Estimates for ideal, clean interfaces

We ran estimated r2SCAN+rVV10 on a cubic LiGa(110)/orthorhombic Si2CN4(100) stack (remark: this method failed a lab check: work of separation) and found that its work of separation is 1.32 J/m².
When a cubic SrTl(100)/orthorhombic BiCuS2(001) stack is calculated with estimated r2SCAN+rVV10 (remark: this method failed a lab check: work of separation), the work of separation is 2.27 J/m².